ML-r²SCAN predicts that Au alloyed with Be (T = 450 K) has a Gibbs free energy of grain boundary segregation of -0.52 eV.
ML-r2SCAN+rVV10 gives In0.71Zn0.19Ga0.1O1.405 glass (remark: a learned potential made the glass) a formation energy per atom of -1.76 eV per atom.